A fitted model's guesses:

triclinic AgScLiK$_{3}$F$_{9}$ in P-1, no. 2 was studied in ML-PBEsol+U (remark: without LO-TO splitting), where its highest Γ-point phonon frequency equals 549 cm-1.